{"formula": "tetragonal IrBaF4", "sg": "#140", "xc": "ML-DFT (r2SCAN)", "elastic stiffness C44 [GPa]": 19.3}
{"formula": "hexagonal ordered Zr0.5Ti0.5Rh3", "sg": "#194", "xc": "ML-DFT (r2SCAN)", "lowest bare plasma energy over all polarisations [eV]": 4.76}
{"formula": "HoBZn", "sg": "Fmmm", "xc": "ML-DFT (r2SCAN)", "mean sound velocity v_m [km/s]": 2.97}
{"formula": "rhombohedral ordered Cs0.6Rb0.4Au", "sg": "#166", "xc": "ML-r2SCAN+D4", "estimated direct band gap [eV]": 1.83}
{"formula": "YIr2Ge2", "sg": "P4/nmm", "xc": "ML-DFT (r2SCAN)", "⟨ε_2^inter⟩ (800–2500 nm)": 32.5}
{"formula": "Mg8NiIr2", "sg": "C2/m", "xc": "ML-DFT (r2SCAN)", "estimated fundamental gap including spin–orbit effects [eV]": 0.00}
{"formula": "triclinic BeCoS2O8", "sg": "#2", "xc": "ML-r2SCAN+U shifted to the HSE06 gap", "Δn at 589 nm": 0.0212}
{"formula": "monoclinic CrMnS4", "sg": "#12", "xc": "ML-r2SCAN+rVV10", "daylight transmittance of a 10 nm film [%]": 40.5}
{"formula": "Li8SnAs4", "sg": "Fd-3m", "case": "at 300 K", "xc": "ML-r2SCAN+rVV10", "percentage of κ_lat carried by phonon coherences": 15.5}
{"formula": "cubic Y2RaO4", "sg": "#227", "case": "(1 0 0) face", "xc": "ML-DFT (r2SCAN)", "occupied surface-state level above the bulk VBM [eV]": 0.387}
{"formula": "BaCa2Cd2As2Se2", "sg": "R-3m", "case": "neutral Se vacancy", "xc": "ML-DFT (r2SCAN)", "change in total supercell magnetisation on introducing a vacancy [Bohr magnetons]": 0.002}
{"formula": "orthorhombic CuMg2Ca2", "sg": "#72", "xc": "ML-DFT (r2SCAN)", "lowest bare plasma energy over all polarisations [eV]": 3.41}